1. a-Ta0.8Hf0.2O2.4 deposited on GaSb: ML-r²SCAN with hybrid band edges (remark: a learned potential made the glass; this method failed a lab check) CBO (barrier for electrons) 1.45 eV
2. GaAlAs2 (space group I-42d), migration of the Al interstitial, ion charge: 3, path: the easiest: ML-HSE06 on a learned potential's paths migration barrier 1.03 eV
3. AgZnAsO4 (space group I-4): ML-HSE06 predicted band-gap energy 2.93 eV
4. a-Ge0.9Ta0.1O1.49N0.37 deposited on GaN: ML-r²SCAN with hybrid band edges (remark: a learned potential made the glass; this method failed a lab check) CBO (barrier for electrons) 0.90 eV
5. MgHg3As16 (10-1) (space group P21): ML-r²SCAN+rVV10 E_surf 0.48 J/m2
6. Y3Ag3Sn3S10 (space group C2/m): ML-r²SCAN predicted band-gap energy 0.52 eV
7. melt-quenched amorphous Si0.63Y0.18La0.12Sc0.07O1.815: ML-r²SCAN (remark: a learned potential made the glass) formation energy -3.23 eV/atom
8. CoMnSc2O6 (space group P21/c): ML-r²SCAN+U and HSE06 ε_inf 5.63
9. amorphous Ge46Sb20Se34: ML-r²SCAN with HSE06's shift (remark: a learned potential made the glass; this method failed a lab check) predicted Tauc band gap 0.46 eV
10. KPS2 (space group Cc): ML-r²SCAN+rVV10 bulk elastic modulus 16.4 GPa
11. Ba3Y3Ga6Ir4Rh2 (space group R3): ML-r²SCAN predicted band-gap energy 0.00 eV
12. C10H12Br10Se8 (121) (space group P-1), from the bulk band edges: ML-r²SCAN+rVV10 ionization potential 5.64 eV